# ML estimates for real and hypothetical materials

- CaTaN2 (calcium tantalum nitride) (R-3m): ML-r2SCAN+rVV10 intraband plasma frequency 5.3 eV
- YThH2C (Pmmn): ML-DFT-r2SCAN intraband plasma frequency 3.5 eV
- intermetallic BaPt2Sn (Pnma): ML-DFT-r2SCAN intraband plasma frequency 3.0 eV
- intermetallic La2Mg16Ru (R3m): ML-DFT-r2SCAN intraband plasma frequency 2.5 eV
- Sr2SnBiN (strontium tin bismuth nitride) (P4/mmm): ML-r2SCAN+rVV10 intraband plasma frequency 3.7 eV
- intermetallic ZrNbMn2 (P4/mmm): ML-DFT-r2SCAN intraband plasma frequency 4.9 eV
- RhTi2S4 (C2/m): ML-DFT-r2SCAN intraband plasma frequency 2.8 eV
- intermetallic BaMgIrGa2 (P4/mmm): ML-DFT-r2SCAN intraband plasma frequency 2.8 eV